Rough figures, taken from calculations and perturbed at random

Task: estimate the approximate HSE06 result for Ga on the As site next to substitutional In on the Ga sublattice in zinc-blende GaAs.
Answer: defect-pair binding energy for Ga_As(-1) + In_Ga(0) → Ga_As–In_Ga(-1) 0.01 eV

Task: estimate the approximate HSE06 result for an extra N atom between lattice sites in the first coordination shell of a single N interstitial in 4H-SiC (remark: N_i can rearrange into a lower defect).
Answer: binding energy in the neutral charge state 2.51 eV

Task: estimate the approximate HSE06 result for the C_Al substitutional defect next to the Ca_Al substitutional defect in α-Al2O3 (remark: the host may rearrange around C_Al–Ca_Al(+2)).
Answer: binding energy for C_Al(+1) + Ca_Al(+1) → C_Al–Ca_Al(+2) 1.1 eV

Task: estimate the approximate HSE06 result for B at a Si site paired with a H atom at an interstitial site in α-quartz SiO2.
Answer: binding energy, neutral complex from neutral partners 6.4 eV

Task: estimate the approximate HSE06 result for the 1NN complex of a single Ti atom replacing Hf with substitutional Si on the Hf site in baddeleyite-type HfO2.
Answer: neutral-state association energy -0.02 eV

Q: What does approximate HSE06 give for the Zr_La-O_i pair in hexagonal La2O3 (remark: the host may rearrange around Zr_La–O_i(-3))?
A: The binding energy for Zr_La(-1) + O_i(-2) → Zr_La–O_i(-3) is 0.24 eV.

Task: estimate the approximate HSE06 result for a complex of substitutional C on the Si site and Ti on the Si sublattice at nearest-neighbour separation in β-Si3N4.
Answer: association energy for C_Si(-1) + Ti_Si(-1) → C_Si–Ti_Si(-2) 0.4 eV

Q: What does approximate HSE06 give for Hf occupying one Y site in the first coordination shell of substitutional Hf on the Y site in bixbyite Y2O3?
A: The binding energy (positive if they attract) (Hf_Y(0) + Hf_Y(0) → Hf_Y–Hf_Y(0)) is -0.31 eV.

Task: estimate the approximate HSE06 result for H at an interstitial site with a single Mg atom replacing Ga as its nearest neighbour in wurtzite GaN in P63mc.
Answer: pair binding energy at total charge 0 1.01 eV

Task: estimate the approximate HSE06 result for the La_Hf-Y_Hf complex in Hf0.5Zr0.5O2 in hafnia's polar orthorhombic form, with Hf and Zr in alternate (001) planes.
Answer: binding energy (positive if they attract) (La_Hf(-1) + Y_Hf(-1) → La_Hf–Y_Hf(-2)) -0.43 eV

Q: What does approximate HSE06 give for the first-neighbour pair formed by a single Mg atom replacing C and N occupying one C site in diamond?
A: The neutral complex dissociation energy is 4.85 eV.

Q: What does approximate HSE06 give for Al occupying one Ge site paired with the Al_Ge substitutional defect at nearest-neighbour distance in rutile GeO2 in P42/mnm?
A: The pair binding energy for a Fermi level at the conduction band's bottom is -0.48 eV.

Task: estimate the approximate HSE06 result for fluorine on the oxygen site next to magnesium in place of one titanium atom in anatase TiO2.
Answer: neutral-state association energy 2.85 eV

Q: What does approximate HSE06 give for Li on Al's site next to Zn on Al's site in wurtzite AlN?
A: The binding energy (positive if they attract) (Li_Al(0) + Zn_Al(-1) → Li_Al–Zn_Al(-1)) is -0.01 eV.

Task: estimate the approximate HSE06 result for a complex of an Al atom occupying a Ga site and a vacancy on the Zn site in InGaZnO4 in P2/m (an ordered alloy) (remark: the host may rearrange around Al_Ga–v_Zn(+1); a lower state of Al_Ga–v_Zn(+1) may be missing; Al_Ga–v_Zn can rearrange into a lower defect; the host may rearrange around v_Zn(+1); a lower state of v_Zn(+1) may be missing).
Answer: defect-pair binding energy for Al_Ga(0) + v_Zn(+1) → Al_Ga–v_Zn(+1) 0.34 eV

Task: estimate the approximate HSE06 result for a nearest-neighbor pair of a F atom occupying an O site and B on the Mg site in rock-salt MgO (remark: B_Mg–F_O can rearrange into a lower defect).
Answer: binding energy (positive if they attract) (B_Mg(0) + F_O(+1) → B_Mg–F_O(+1)) 0.78 eV

Q: What does approximate HSE06 give for the 1NN complex of Mg substituting for Ga with S substituting for O in beta-Ga2O3?
A: The charge-conserving binding energy for Mg_Ga(-1) + S_O(+2) → Mg_Ga–S_O(+1) is 0.88 eV.

Q: What does approximate HSE06 give for a nearest-neighbor pair of interstitial fluorine and a C_O substitution in monoclinic ZrO2 (remark: C_O–F_i(0) can rearrange into a lower defect; the host may rearrange around C_O–F_i(0); C_O–F_i can rearrange into a lower defect; F_i can rearrange into a lower defect)?
A: The energy lowering upon pairing, C_O(+1) + F_i(-1) → C_O–F_i(0) is 2.19 eV.

Q: What does approximate HSE06 give for the 1NN complex of the N-on-S substitution with N occupying one S site in bulk 2H-WS2 (remark: N_S–N_S(-2) has its parts in two layers)?
A: The binding energy of the pair in charge state -2 is 0 eV.

Task: estimate the approximate HSE06 result for Al on In's site next to N on O's site in bixbyite In2O3.
Answer: fixed-charge binding energy (q = +1) 0.29 eV

Task: estimate the approximate HSE06 result for Ga replacing a Si atom paired with a vacant Si site in silicon.
Answer: binding energy of the complex formed via Ga_Si(-1) + v_Si(0) → Ga_Si–v_Si(-1) 1.09 eV